ML-DFT-r2SCAN gives Sr2HfZrGe2O10 (space group P1) a high-frequency relative permittivity of 3.61.
ML-DFT-r2SCAN predicts that NpS6Sr2Tl3 (space group #12) has a r2SCAN electronic dielectric constant of 7.12.
ML-DFT-HSE06 predicts that Ag2CuO4P (space group #63) has a high-frequency relative permittivity of 4.00.
ML-DFT-HSE06 predicts that LaInO3 (space group R-3c) has a high-frequency relative permittivity of 4.23.
ML-r²SCAN and r²SCAN+rVV10 gives S2Se3 (space group #9) a high-frequency relative permittivity of 5.21.
ML-r²SCAN+U and HSE06 predicts that KNaNiO10Si4 (space group #2) has a high-frequency relative permittivity of 2.43.
ML-DFT-r2SCAN predicts that Ba6GdLi7O18Pu4S3 (space group #82) has a r2SCAN electronic dielectric constant of 4.61.
ML-DFT-r2SCAN gives CdHo2Te4 (space group #227) a high-frequency relative permittivity of 8.1.